Rough figures, taken from calculations and perturbed at random

Formula, Case, Functional, ε(+/0) − Ev [eV]
2H-AlN, vacancy–hydrogen complex (V_Al–H_i), approximate HSE06, 1.09